{"compound": "CaPtO3(010)/magnesium telluride (10-10)", "method": "ML-r2SCAN+rVV10 with HSE06 band edges", "valence band offset ΔEv (positive if lower in MgTe) [eV]": -1.0}
{"compound": "PbSi3O8", "space_group": "P4_2/m, tetragonal", "method": "ML-DD-r2SCANH with spin-orbit coupling", "predicted band gap Eg [eV]": 5.4}
{"compound": "Li9Ca2In6B9Ir", "space_group": "Pmmm, orthorhombic", "system": "(102) surface plane", "method": "ML-RPBE", "RPBE-calculated adsorption energy E_ads for CO [eV]": -1.3}
{"compound": "Yb2AgO4", "space_group": "I4/mmm, tetragonal", "system": "(301) surface plane", "method": "ML-DFT-r2SCAN", "specific surface energy [J m⁻²]": 1.1}
{"compound": "In0.25Ga0.75As0.1875Sb0.8125/In0.4375Al0.375Ga0.1875As on AlSb(001)", "method": "ML-HSE06 + SOC", "remark": "this method failed a lab check", "valence band offset ΔEv (positive if lower in In0.4375Al0.375Ga0.1875As) [eV]": 0.5}
{"compound": "AuInS2", "space_group": "I-42m, tetragonal", "system": "(102) surface plane", "method": "ML-r2SCAN+rVV10", "ionization energy [eV]": 6.2}
{"compound": "KMn2Al3Si2O10(OH)2", "space_group": "P1, triclinic", "method": "ML-DFT-r2SCAN", "bulk elastic modulus [GPa]": 75}
{"compound": "SrRuO3 (SRO)", "space_group": "C2/m, monoclinic", "system": "missing O atom", "method": "ML-DD-RSH-CAM", "remark": "further charges may be stable", "(1+/0) defect level above the top of the valence band [eV]": 1.4}
{"compound": "strontium oxide (100)/tetragonal barium titanate (100), lattice match 2", "method": "ML-r2SCAN+rVV10 with HSE06 band edges", "valence band offset ΔEv (positive if lower in BaTiO3) [eV]": 0.0}
{"compound": "Ag8Zn4Sc3MoF28", "space_group": "Pm, monoclinic", "method": "ML-DFT-r2SCAN", "bulk elastic modulus [GPa]": 68}
{"compound": "TaS3 (tantalum trisulfide)", "space_group": "P2_1/m, monoclinic", "system": "(101) surface plane", "method": "ML-rev-vdW-DF2", "specific surface energy [J m⁻²]": 0.2}
{"compound": "face-centered cubic gold", "system": "dilute limit of S doping", "method": "ML-DFT-r2SCAN", "solution energy E_sol (elemental solute reference) [eV]": 1.4}
{"compound": "Ti–B–O–N glass (26.6 at.% Ti, 12.5 at.% B, 38.3 at.% O and 22.5 at.% N)", "method": "ML-DFT-r2SCAN", "remark": "a learned potential made the glass", "DC dielectric constant": 23}
{"compound": "CsTlO2", "space_group": "I-42d, tetragonal", "system": "(114) surface plane", "method": "ML-DFT-r2SCAN", "ionization energy [eV]": 4.2}
{"compound": "Nb26.3Na5.4O68.4 glass", "method": "ML-r2SCAN+rVV10", "remark": "a learned potential made the glass", "Young's modulus of elasticity [GPa]": 60}
{"compound": "AgCdCr4Se8", "space_group": "F-43m, cubic", "system": "(110) surface plane", "method": "ML-DFT-r2SCAN", "specific surface energy [J m⁻²]": 0.6}
{"compound": "Nb2Si2NiAu", "space_group": "Pnma, orthorhombic", "system": "(201) surface plane", "method": "ML-DFT-r2SCAN", "specific surface energy [J m⁻²]": 1.9}
{"compound": "Al2MoO6", "space_group": "C2", "method": "ML-DFT-r2SCAN", "mh* [m₀]": 3}
{"compound": "Ca2TaN3", "space_group": "Cmc21", "system": "Ta vacancy", "method": "ML-r2SCAN with HSE06 band edges", "remark": "further charges may be stable", "(0/1−) defect level above the top of the valence band [eV]": 2.6}
{"compound": "In0.75Al0.1875Ga0.0625As0.625Sb0.375/indium arsenide grown on InAs0.375P0.625(001)", "method": "ML-HSE06 + SOC", "remark": "this method failed a lab check", "valence band offset ΔEv (positive if lower in InAs) [eV]": 0.3}
{"compound": "Hf3TiO8", "space_group": "I-42m", "system": "Ta on Hf's site", "method": "ML-DD-RSH-CAM", "remark": "further charges may be stable", "(1+/0) defect level above the top of the valence band [eV]": 4.6}
{"compound": "SnCe2N2", "space_group": "I4/mmm, tetragonal", "system": "diffusion of interstitial N, path: the easiest", "method": "ML-r2SCAN on a learned potential's paths", "migration barrier [eV]": 0.7}
{"compound": "MgCdSb4SiBr8", "space_group": "Cm, monoclinic", "system": "Se-on-Br substitution", "method": "an ML model of the study of a defect (r2SCAN+rVV10, against HSE06's band edges, with one trapped carrier's self-interaction removed)", "remark": "further charges may be stable", "E_form (mid-gap Fermi level, growth conditions favoring the defect) [eV]": 0.3}
{"compound": "Bi2Cu2HfF4Se2", "space_group": "I4/mmm", "method": "ML-DFT-r2SCAN", "predicted band gap Eg [eV]": 0.6}